Estimated by a model fitted to DFT

HfO2 (hafnium oxide) (Pca21), hydrogen at an interstitial site next to a tin-for-hafnium substitution (H_i–Sn_Hf) by ML-estimated hybrid DFT (HSE06) → complex binding energy (> 0 is attractive) for (Sn_Hf-H_i)[-3] from Sn_Hf[-2] + H_i[-1] 0.32 eV